Surrogate-model predictions

h-BN, vacancy–In complex (V_{N}–In_{B}) by ML-predicted HSE06 hybrid DFT => binding energy (> 0 is attractive) for neutral pair from neutral constituents 4.24 eV
tetragonal rutile SnO2, Se–As complex (Se_{O}–As_{Sn}) by ML-estimated HSE06 hybrid DFT => binding energy (> 0 is attractive) for neutral pair from neutral constituents 0.52 eV
zinc-blende Si0.5Ge0.5, Fe–As complex (Fe_{i}–As_{Si}), chemically ordered alloy by ML-estimated HSE06 hybrid DFT => binding energy (> 0 is attractive) for (As_{Si}–Fe_{i})⁺² from As_{Si}⁺¹ + Fe_{i}⁺¹ -0.34 eV
sapphire (Al2O3), Lu–Cu complex (Lu_{Al}–Cu_{Al}) by ML-HSE06 hybrid DFT => binding energy (> 0 is attractive) for (Cu_{Al}–Lu_{Al})⁻¹ from Cu_{Al}⁻¹ + Lu_{Al}⁰ 0.28 eV
GaN, Cu–O complex (Cu_{i}–O_{N}) by ML-predicted HSE06 hybrid DFT => binding energy (> 0 is attractive) for (O_{N}–Cu_{i})⁺² from O_{N}⁺¹ + Cu_{i}⁺¹ -0.47 eV
AlN, vacancy–Sn complex (V_{N}–Sn_{Al}) by ML-HSE06 hybrid DFT => binding energy (> 0 is attractive) for neutral pair from neutral constituents 3.15 eV
Ge, Sb–C complex (Sb_{Ge}–C_{Ge}) by surrogate HSE06 hybrid DFT => binding energy (> 0 is attractive) for (C_{Ge}–Sb_{Ge})⁻¹ from C_{Ge}⁰ + Sb_{Ge}⁺¹ + 2 e⁻ 0.13 eV
CdTe, Ni–C complex (Ni_{i}–C_{Cd}) by estimated HSE06 hybrid DFT => binding energy (> 0 is attractive) for neutral pair from neutral constituents 0.62 eV
ordered Hf0.5Zr0.5O2 (No. 7), vacancy–Lu complex (V_{Zr}–Lu_{Hf}), chemically ordered alloy by ML-HSE06 hybrid DFT => binding energy (> 0 is attractive) for (Lu_{Hf}–V_{Zr})⁰ from Lu_{Hf}⁰ + V_{Zr}⁰ 0.88 eV
baddeleyite-type HfO2, H–Mn complex (H_{i}–Mn_{Hf}) by ML-estimated HSE06 hybrid DFT => binding energy (> 0 is attractive) for (Mn_{Hf}–H_{i})⁺² from Mn_{Hf}⁺¹ + H_{i}⁺¹ 0 eV
2H-WSe2, Ti–P complex (Ti_{W}–P_{W}) by ML-HSE06 hybrid DFT => binding energy (> 0 is attractive) for Fermi energy at the valence band edge 0.38 eV
4H-SiC (P63mc), interstitial C next to interstitial Co by ML-HSE06 hybrid DFT => binding energy (> 0 is attractive) for neutral pair from neutral constituents 2.3 eV